These notes report only estimates from a machine-learned model of what the named methods would give, not calculations or measurements. Some random noise has been added.

System: the P_Si substitutional defect at the boundary between Si(110) and a film of TiB (relaxed from COD 9008946) (remark: an idealized interface); functional: ML-predicted r2SCAN; dopant segregation energy (best interface site relative to the semiconductor interior, negative if the interface is preferred): -1.3 eV.
Within the ML-predicted HSE06 approximation, the neutral-pair binding energy (positive when the pair is more stable than its separate neutral parts) for W at an interstitial site next to a single Ag interstitial in monoclinic HfO2 takes the value about 0.28 eV.
The ML-predicted r2SCAN prediction for the interface segregation energy of an interstitial F atom in the interfacial region of amorphous SiO1.22N0.52/SiGe(001) (remark: an idealized interface; a learned potential made the glass) is -1.5 eV.
When the Al-on-Si substitution located at the SiGe(001)/amorphous Y2O3 boundary (remark: an idealized interface; a learned potential made the glass) is treated with ML-predicted r2SCAN, the best-site segregation energy (interface minus semiconductor interior) is -0.7 eV.
If you need the relaxed separation energy per unit area for Pb(111)/rock salt-type MgO(110) with C at a dose of 2.7e14 cm^-2 between film and substrate (remark: not checked against measurements), ML-predicted r2SCAN gives about 0.7 J/m².
This section concerns monolayer WS2 with substitutional Ga on the W site sitting right next to an added Mo atom on top of the layer, whose binding energy (drop in energy from two distant neutral defects to one neutral pair) in ML-predicted HSE06 is 3.3 eV.
The ML-predicted HSE06 result for the total binding energy (fully separated minus clustered, neutral charge states throughout) of a vacant site bordered by one Al and three Bi in substitutional positions in Si (Fd-3m) is 6.48 eV.
ML-predicted r2SCAN puts the dopant segregation energy for a single Fe interstitial at an interface site in the AuZn/Ge(001) stack (remark: an idealized interface) at -1.9 eV.
With ML-predicted r2SCAN, the segregation energy (minimum dopant energy over interface sites minus its energy within the semiconductor) for the B-on-Si substitution located at the Si(110)/CaSi (CrB type) boundary (remark: an idealized interface) is -0.3 eV.
The ML-predicted r2SCAN interface segregation energy for the N-on-Ge substitution at the interface that Ge(001) forms with In (body-centred tetragonal) (remark: an idealized interface) is about -1.8 eV.
Based on ML-predicted HSE06, the neutral complex binding energy for the Ta_Ge substitutional defect paired with a single N atom replacing Ge at nearest-neighbour distance in SiGe, ordered as zinc blende (the real alloy is random) is estimated at 1.1 eV.
Applied to an interstitial B atom where WN meets Si(110) (remark: an idealized interface), ML-predicted r2SCAN gives the dopant segregation energy (positive if the dopant prefers the semiconductor interior to every interface site) as about -3.2 eV.
For one Mg atom in place of a host W atom with one Ni atom adsorbed on the sheet as its nearest neighbour in monolayer WSe2, we find the ML-predicted HSE06 binding energy (energy released when two neutral defects form a neutral pair) to be about 2.7 eV.
Within the ML-predicted HSE06 approximation, the defect-pair binding energy for Pd at an interstitial site with Si at a site normally held by O as its nearest neighbour in wurtzite ZnO (remark: all defects neutral) takes the value 3.27 eV.
For a pair of adjacent defects in InGaAs2 (P-4m2) comprising a single B interstitial and a single Cl interstitial (remark: all defects neutral), ML-predicted HSE06 gives the pairwise binding energy as 1.5 eV.
For a layer of Ag(001) on a substrate of rutile-type SnO2(110) with F at an areal density of 4.7 nm^-2 sandwiched between them (remark: this method failed a lab check: a work of adhesion's change between two substrates), ML-predicted r2SCAN+rVV10 gives the work of separation as about 1.9 J/m2.
For the segregation energy for Bi at a site normally held by Si at the WGe2/Si(001) interface (remark: an idealized interface), the ML-predicted r2SCAN value is -1.5 eV.
